Approximate values: calculated results with some random noise added.

Approximate r²SCAN+rVV10 with HSE06 band edges puts the electron barrier from the lower sheet into the upper for monolayer WTeS stacked on monolayer PdSe$_2$ at about -0.64 eV.
The value we adopt for the approximate DFT-HSE06 binding energy (positive if they attract) (between neutral defects) of the (Ge$_{In}$ + Ge$_{In}$) complex in c-In$_2$O$_3$ is -0.32 eV.
Our approximate r²SCAN+rVV10 estimate of the work of separation for Cmce P(010) on P21/c ZrO2(11-1) is about 0.80 J/m².
For the C-on-N substitutional defect at the interface of In$_{0.25}$Ga$_{0.75}$N on (0001)-oriented GaN (2.85×10¹⁴ per cm²), the segregation energy (from the interior of GaN) expected from approximate DFT-HSE06 is -0.16 eV.
For Ge migration by the interstitial mechanism in WSe2 (P63/mmc, bulk 2H, charge 0, unpaired electrons: 2) (remark: r2SCAN's barrier changed by -0.14 eV from the smaller supercell to the larger, so it may not be converged in the cell's size; If the spin changes on the way, to 0 unpaired electrons, the barrier in r2SCAN could be as low as 0.63 eV; If the spin changes on the way, to 0 unpaired electrons, the barrier in HSE06 could be as low as 0.56 eV), approximate DFT-r2SCAN gives the migration barrier (within the (0 0 1) plane) as about 0.84 eV.
Checked the approximate DFT-r2SCAN metastable transition level above valence band (+2/+1) for the (Al$_{Ga}$ + N$_{O}$) complex in InGaZnO$_4$ (P2/m, monoclinic, an ordered alloy) and got about 0.8 eV.
